Task: estimate the ML-r2SCAN result for amorphous SiO2/HfO2 with a mixed-oxide dipole layer (75% Sc, 25% Po) (remark: a learned potential made the glass; this method failed a lab check; the HfO2 is largely crystalline).
Answer: threshold shift -0.56 V

Q: What does ML-r2SCAN give for amorphous SiO2/HfO2 with a mixed-oxide dipole layer (75% Nb, 25% Pr) (remark: a learned potential made the glass; this method failed a lab check; the HfO2 is largely crystalline)?
A: The threshold shift is -0.26 V.

Task: estimate the ML-r2SCAN result for amorphous SiO2/HfO2 with an oxide layer of 75% Ce and 25% Tc (remark: a learned potential made the glass; this method failed a lab check; the HfO2 is largely crystalline).
Answer: threshold shift -0.45 V

Q: What does ML-r2SCAN give for amorphous SiO2/HfO2 with a mixed-oxide dipole layer (75% Gd, 25% Zr) (remark: a learned potential made the glass; this method failed a lab check; the HfO2 is largely crystalline)?
A: The threshold shift is -0.35 V.

Task: estimate the ML-r2SCAN result for amorphous SiO2/HfO2 with an oxide layer of 75% Sn and 25% Zr (remark: a learned potential made the glass; this method failed a lab check; the HfO2 is largely crystalline).
Answer: threshold shift -0.06 V

Task: estimate the ML-r2SCAN result for SiO2/HfO2 (amorphous, dipole layer: W oxide, cation dose: 3.6×10¹⁴/cm²) (remark: a learned potential made the glass; this method failed a lab check; the HfO2 is largely crystalline).
Answer: threshold shift -0.22 V

Q: What does ML-r2SCAN give for amorphous SiO2/HfO2 with an oxide layer of 75% Sn and 25% P (remark: a learned potential made the glass; this method failed a lab check; the HfO2 is largely crystalline)?
A: The threshold shift is -0.16 V.

Task: estimate the ML-r2SCAN result for amorphous SiO2/HfO2 with an oxide layer of 50% Dy and 50% Ge (remark: a learned potential made the glass; this method failed a lab check; the HfO2 is largely crystalline).
Answer: threshold shift -0.20 V

Q: What does ML-r2SCAN give for SiO2/HfO2 (amorphous, dipole layer: Ho oxide, cation dose: 10.9×10¹⁴/cm²) (remark: a learned potential made the glass; this method failed a lab check; the HfO2 is largely crystalline)?
A: The threshold shift is -0.34 V.

Q: What does ML-r2SCAN give for amorphous SiO2/HfO2 with an oxide layer of 75% Gd and 25% Ba (remark: a learned potential made the glass; this method failed a lab check; the HfO2 is largely crystalline)?
A: The threshold shift is -0.75 V.

Task: estimate the ML-r2SCAN result for amorphous SiO2/HfO2 with an oxide layer of 75% Sn and 25% Na (remark: a learned potential made the glass; this method failed a lab check; the HfO2 is largely crystalline).
Answer: threshold shift -0.45 V

Q: What does ML-r2SCAN give for amorphous SiO2/HfO2 with an oxide layer of 50% Ga and 50% Mo (remark: a learned potential made the glass; this method failed a lab check; the HfO2 is largely crystalline)?
A: The threshold shift is -0.02 V.

Task: estimate the ML-r2SCAN result for amorphous SiO2/HfO2 with a mixed-oxide dipole layer (75% Rb, 25% Nb) (remark: a learned potential made the glass; this method failed a lab check; the HfO2 is largely crystalline).
Answer: threshold shift -1.65 V

Q: What does ML-r2SCAN give for amorphous SiO2/HfO2 with a mixed-oxide dipole layer (50% Te, 50% Zr) (remark: a learned potential made the glass; this method failed a lab check; the HfO2 is largely crystalline)?
A: The threshold shift is -0.51 V.

Q: What does ML-r2SCAN give for amorphous SiO2/HfO2 with a mixed-oxide dipole layer (75% Ce, 25% Nb) (remark: a learned potential made the glass; this method failed a lab check; the HfO2 is largely crystalline)?
A: The threshold shift is -0.47 V.

Task: estimate the ML-r2SCAN result for the a-SiO2/a-HfO2 interface with Mg–Sr oxide interlayer (cation ratio 50:50, total cation dose 10.9×10¹⁴ cm⁻²) (remark: a learned potential made the glass; this method failed a lab check; the HfO2 is largely crystalline).
Answer: threshold shift -0.82 V

Task: estimate the ML-r2SCAN result for amorphous SiO2/HfO2 with an oxide layer of 50% Ta and 50% Gd (remark: a learned potential made the glass; this method failed a lab check; the HfO2 is largely crystalline).
Answer: threshold shift -0.21 V

Task: estimate the ML-r2SCAN result for amorphous SiO2/HfO2 with a mixed-oxide dipole layer (75% Be, 25% Ga) (remark: a learned potential made the glass; this method failed a lab check; the HfO2 is largely crystalline).
Answer: threshold shift 0.14 V

Task: estimate the ML-r2SCAN result for amorphous SiO2/HfO2 with a mixed-oxide dipole layer (75% Be, 25% Sr) (remark: a learned potential made the glass; this method failed a lab check; the HfO2 is largely crystalline).
Answer: threshold shift -0.31 V

Task: estimate the ML-r2SCAN result for amorphous SiO2/HfO2 with a mixed-oxide dipole layer (50% Ce, 50% Ga) (remark: a learned potential made the glass; this method failed a lab check; the HfO2 is largely crystalline).
Answer: threshold shift -0.28 V

Task: estimate the ML-r2SCAN result for amorphous SiO2/HfO2 with a mixed-oxide dipole layer (50% Ac, 50% P) (remark: a learned potential made the glass; this method failed a lab check; the HfO2 is largely crystalline).
Answer: threshold shift -0.50 V

Task: estimate the ML-r2SCAN result for amorphous SiO2/HfO2 with an oxide layer of 75% Tc and 25% La (remark: a learned potential made the glass; this method failed a lab check; the HfO2 is largely crystalline).
Answer: threshold shift -0.36 V

Q: What does ML-r2SCAN give for amorphous SiO2/HfO2 with a mixed-oxide dipole layer (75% Sr, 25% Ga) (remark: a learned potential made the glass; this method failed a lab check; the HfO2 is largely crystalline)?
A: The threshold shift is -0.89 V.

Task: estimate the ML-r2SCAN result for amorphous SiO2/HfO2 with a mixed-oxide dipole layer (50% Ga, 50% Sn) (remark: a learned potential made the glass; this method failed a lab check; the HfO2 is largely crystalline).
Answer: threshold shift 0.04 V

Task: estimate the ML-r2SCAN result for amorphous SiO2/HfO2 with a mixed-oxide dipole layer (75% B, 25% Hg) (remark: a learned potential made the glass; this method failed a lab check; the HfO2 is largely crystalline).
Answer: threshold shift -0.57 V

Task: estimate the ML-r2SCAN result for amorphous SiO2/HfO2 with a mixed-oxide dipole layer (75% Gd, 25% Mg) (remark: a learned potential made the glass; this method failed a lab check; the HfO2 is largely crystalline).
Answer: threshold shift -0.44 V

Task: estimate the ML-r2SCAN result for amorphous SiO2/HfO2 with an oxide layer of 50% Sc and 50% La (remark: a learned potential made the glass; this method failed a lab check; the HfO2 is largely crystalline).
Answer: threshold shift -0.41 V

Task: estimate the ML-r2SCAN result for amorphous SiO2/HfO2 with a mixed-oxide dipole layer (75% Be, 25% W) (remark: a learned potential made the glass; this method failed a lab check; the HfO2 is largely crystalline).
Answer: threshold shift 0.10 V

Q: What does ML-r2SCAN give for SiO2/HfO2 (amorphous, dipole layer: Ra oxide, cation dose: 3.6×10¹⁴/cm²) (remark: a learned potential made the glass; this method failed a lab check; the HfO2 is largely crystalline)?
A: The threshold shift is -1.12 V.

Q: What does ML-r2SCAN give for amorphous SiO2/HfO2 with a mixed-oxide dipole layer (75% Pm, 25% Pr) (remark: a learned potential made the glass; this method failed a lab check; the HfO2 is largely crystalline)?
A: The threshold shift is -0.57 V.

Task: estimate the ML-r2SCAN result for amorphous SiO2/HfO2 with a mixed-oxide dipole layer (75% In, 25% Ba) (remark: a learned potential made the glass; this method failed a lab check; the HfO2 is largely crystalline).
Answer: threshold shift -0.60 V

Task: estimate the ML-r2SCAN result for amorphous SiO2/HfO2 with a mixed-oxide dipole layer (75% Mg, 25% Tl) (remark: a learned potential made the glass; this method failed a lab check; the HfO2 is largely crystalline).
Answer: threshold shift -0.61 V